Surrogate-model predictions

Compound, Method, Remark, W_sep [J/m²]
K₂SO₄(001) [Pnma] on Ca₂PI(0001) [R3̄m], ML-estimated r2SCAN+rVV10, -, 0.14
Pm-3m Fe4N(100) on Fd-3m HfMo2(100), ML-estimated r2SCAN+rVV10, -, 4.94
NbB(111) (CrB type) with a Sn(100) overlayer, ML-estimated r2SCAN+rVV10, "this method has passed no lab check, and failed one on pairs that react", 2.38
ZrRu(110) [Pm3̄m] on HfGeTe₄(010) [Cmc2₁], ML-estimated r2SCAN+rVV10, this method failed a lab check: work of separation, 1.8
MoSi₂(110) [I4/mmm] on BaGeO₃(001) [P2₁2₁2₁], ML-estimated r2SCAN+rVV10, this method failed a lab check: work of separation, 0.9
In(001) [I4/mmm] on TiO₂(101) [P4₂/mnm], ML-estimated r2SCAN+rVV10, this method failed a lab check: work of separation, 0.59
Bi(011̄2) [R3̄m] on ZnCN₂(110) [I4̄2d], ML-estimated r2SCAN+rVV10, this method failed a lab check: work of separation, 0.33
Sr₂ZnN₂(001) [I4/mmm] on KHoS₂(101̄1) [R3̄m], ML-estimated r2SCAN+rVV10, -, 0.59
La(111) on Ta-ended TaN(10−12) (tungsten carbide structure), ML-estimated r2SCAN+rVV10, "this method has passed no lab check, and failed one on pairs that react", 2.69
In₂O₃(011̄2) (corundum structure) with a Fe(110) overlayer, ML-estimated r2SCAN+rVV10, this method failed a lab check: a work of adhesion's change between two substrates, 2.49
Ti-ended Ti₅Si₃(0001) (Mn5Si3 type) with a Zn(0001) overlayer, ML-estimated r2SCAN+rVV10, "this method has passed no lab check, and failed one on pairs that react", 3.01
MnAl(201) [P4/mmm] on V₃Ge(110) [Pm3̄n], ML-estimated r2SCAN+rVV10, -, 4.57